Machine-learning estimates, not calculations

Q: What does estimated HSE06 give for Cl substituting for N adjacent to Te substituting for N in orthorhombic Si2N2O?
A: The equilibrium binding energy at the conduction band's bottom is -0.35 eV.

Q: What does estimated HSE06 give for the Hf-on-La substitution and a single Y atom replacing Al side by side in rhombohedral LaAlO3?
A: The pair binding energy (Hf_La(+1) + Y_Al(0) → Hf_La–Y_Al(+1)) is 0.32 eV.

Q: What does surrogate HSE06 give for the nearest-neighbour pair of the Cu interstitial and O on the S sublattice in molybdenite (MoS2) (P63/mmc)?
A: The binding energy with pair and constituents neutral is 0.23 eV.

Task: estimate the ML-predicted HSE06 result for As on Si's site next to interstitial Mn in silicon.
Answer: equilibrium binding energy at mid-gap -0.3 eV

Task: estimate the ML-predicted HSE06 result for tantalum in place of one scandium atom paired with tellurium replacing an oxygen atom in cubic Sc2O3 (Ia-3) (remark: shallow levels aren't counted).
Answer: ε(+6/+4) above the valence band maximum 0.59 eV

Task: estimate the surrogate HSE06 result for the first-neighbour pair formed by Hf substituting for In and Cu substituting for In in bixbyite In2O3.
Answer: association energy for Cu_In(0) + Hf_In(+1) → Cu_In–Hf_In(+1) 0.14 eV

Task: estimate the ML-predicted HSE06 result for interstitial C and one Li atom in an interstitial position on neighbouring sites in cubic Y2O3.
Answer: binding energy of the complex formed via C_i(0) + Li_i(+1) → C_i–Li_i(+1) 0.3 eV

Q: What does ML-estimated HSE06 give for the Li_Ga-Mn_i complex in wurtzite GaN (P63mc)?
A: The neutral-state association energy is 5.58 eV.